compound; space group; case; method; result
Sr4Mg12NiIr3Au4; Pmma; -; ML-DFT (r2SCAN); unscreened plasma frequency 3.27 eV
MgAl2Pb2Se4S2; R-3m; at 300 K; ML-r²SCAN+rVV10; lattice contribution to thermal conductivity in the isotopically pure limit 1.82 W/m·K
K2Se(110) [Fm-3m] deposited on Ge(110) [Fd-3m], fit 2; -; -; ML-r²SCAN+rVV10 with HSE06 band edges; valence band offset of K2Se with respect to Ge -2.41 eV
Cs2BaBe2F8; R3, no. 146; -; ML-DFT (r2SCAN); static dielectric constant κ 7.5